BiCrO3 (Pnma)
functional: ML-r²SCAN+U
remark: without LO-TO splitting
top zone-centre optical mode: 657 cm⁻¹

Cu2Si2GeO8 (C2/m)
functional: ML-r²SCAN+U
remark: without LO-TO splitting
top zone-centre optical mode: 1039 cm⁻¹

SrHfN2 (R-3m)
functional: ML-r2SCAN meta-GGA
remark: without LO-TO splitting
top zone-centre optical mode: 599 cm⁻¹

PbCu3TeO7 (P1)
functional: ML-r2SCAN meta-GGA
remark: without LO-TO splitting
top zone-centre optical mode: 700 cm⁻¹

Tl3VO4 (I-42m)
functional: ML-r2SCAN meta-GGA
remark: without LO-TO splitting
top zone-centre optical mode: 808 cm⁻¹

UCo2 (Fd-3m)
functional: ML-r2SCAN meta-GGA
remark: without LO-TO splitting
top zone-centre optical mode: 259 cm⁻¹

LiAgGa2O4 (P-3m1)
functional: ML-r²SCANh
remark: without LO-TO splitting
top zone-centre optical mode: 716 cm⁻¹

Ba6Hf2Al6O19 (P-42m)
functional: ML-HSE06 hybrid DFT
remark: without LO-TO splitting
top zone-centre optical mode: 910 cm⁻¹

Cs2NaAl3F12 (R-3m)
functional: ML-r2SCAN meta-GGA
remark: without LO-TO splitting
top zone-centre optical mode: 704 cm⁻¹

RbBaVS4 (P21/m)
functional: ML-r2SCAN meta-GGA
remark: without LO-TO splitting
top zone-centre optical mode: 496 cm⁻¹

AgMo3O10 (P21/c)
functional: ML-r²SCAN+U
remark: without LO-TO splitting
top zone-centre optical mode: 988 cm⁻¹

Cs6Li3Ag2H3S7 (Aem2)
functional: ML-r²SCAN+rVV10
remark: without LO-TO splitting
top zone-centre optical mode: 1976 cm⁻¹

Sr4O5Cl2 (Pm)
functional: ML-r²SCAN+rVV10
remark: without LO-TO splitting
top zone-centre optical mode: 951 cm⁻¹

BiZnAl11S19 (P63mc)
functional: ML-r2SCAN meta-GGA
remark: without LO-TO splitting
top zone-centre optical mode: 487 cm⁻¹

CdIn2SnAs4 (P-1)
functional: ML-r²SCAN+rVV10
remark: without LO-TO splitting
top zone-centre optical mode: 236 cm⁻¹

weberite-type Sm3TaO7 (Cmcm)
functional: ML-r2SCAN meta-GGA
remark: without LO-TO splitting
top zone-centre optical mode: 857 cm⁻¹

Cs2Te4O9 (I-42d)
functional: ML-r²SCANh
remark: without LO-TO splitting
top zone-centre optical mode: 812 cm⁻¹

Ca3SbN (Pm-3m)
functional: ML-r2SCAN meta-GGA
remark: without LO-TO splitting
top zone-centre optical mode: 318 cm⁻¹

Ca2CdBr6 (C2/m)
functional: ML-r²SCAN+rVV10
remark: without LO-TO splitting
top zone-centre optical mode: 226 cm⁻¹

FeH2P2O7 (C2/c)
functional: ML-r2SCAN meta-GGA
remark: without LO-TO splitting
top zone-centre optical mode: 2885 cm⁻¹

Sr3Mg3ZnPd2 (P4/nmm)
functional: ML-r2SCAN meta-GGA
remark: without LO-TO splitting
top zone-centre optical mode: 235 cm⁻¹

CaV2O6 (Pnma)
functional: ML-HSE06 hybrid DFT
remark: without LO-TO splitting
top zone-centre optical mode: 1022 cm⁻¹

YFeCoReB2 (Amm2)
functional: ML-r2SCAN meta-GGA
remark: without LO-TO splitting
top zone-centre optical mode: 647 cm⁻¹

Bi2GeO5 (Cmc21)
functional: ML-r2SCAN meta-GGA
remark: without LO-TO splitting
top zone-centre optical mode: 853 cm⁻¹